| crystal | space group | system | functional | result |
|---|---|---|---|---|
| Zr8Ge3O2 | C2/m | - | ML-r2SCAN | ρ_calc 6.99 g cm⁻³ |
| La2O3 | Ia-3 | (111) surface, from the bulk band edges | ML-r2SCAN | electron affinity χ 1.30 eV |
| Hf2 Nb3 Si4 | P2_1/c, No. 14 | - | ML-r2SCAN | density of states at the Fermi level with spin-orbit coupling 0.328 per eV per atom |
| RbAsBrF3 | P-1 | - | ML-r²SCAN+U | elastic constant C13 9 GPa |
| CeAu5Si2 | Immm | - | ML-r2SCAN | CIELAB lightness L* 77.3 |
| La4 N1 O3 | P4/mbm, No. 127 | - | ML-r2SCAN | bulk modulus under hydrostatic loading 136 GPa |
| CaPt3Al2 | Cmcm | - | ML-r2SCAN | largest principal plasma frequency 5.04 eV |
| Ge1 K3 Te3 | C2/c, No. 15 | - | ML-r²SCAN+SOC | r²SCAN bandgap including SOC 1.51 eV |